Output of a DFT surrogate (not calculations)

Calculations on Ba3Mn2PtO9 (P63/mmc) with ML-r2SCAN+U yield a K/G of 2.0.
Calculations on Zr5Ni2Al (I4/mmm) with ML-DFT (r2SCAN) yield a K/G of 3.1.
Calculations on Mg2ScZn7 (P2/m) with ML-DFT (r2SCAN) yield a K/G of 2.4.
Calculations on Al<sub>4</sub>Ti<sub>3</sub>La<sub>7</sub>Ge<sub>6</sub>C (R3m) with ML-DFT (r2SCAN) yield a K/G of 1.6.
Calculations on La3Al5O12 (Ia-3d) with ML-DFT (r2SCAN) yield a K/G of 1.9.
Calculations on TaY<sub>3</sub>Ca<sub>2</sub>S<sub>3</sub>O<sub>18</sub> (R-3) with ML-DFT (r2SCAN) yield a K/G of 2.1.
Calculations on GdCu4Hg (F-43m) with ML-DFT (r2SCAN) yield a K/G of 2.5.
Calculations on Dy<sub>3</sub>Zn<sub>2</sub>Ge<sub>2</sub>Rh<sub>2</sub> (P-3m1) with ML-DFT (r2SCAN) yield a K/G of 2.2.
Calculations on Sr3AgZn8 (R3m) with ML-DFT (r2SCAN) yield a K/G of 2.7.
With ML-DFT (r2SCAN), we obtain for SnSr<sub>2</sub>O<sub>2</sub>S<sub>2</sub> (C2/m) a K/G of 2.0.
With ML-DFT (r2SCAN), we obtain for GaMo<sub>6</sub>Ru<sub>2</sub> (C2/m) a K/G of 2.4.
Calculations on Ba<sub>4</sub>Te<sub>3</sub>Se (Cmmm) with ML-r2SCAN+rVV10 yield a K/G of 1.7.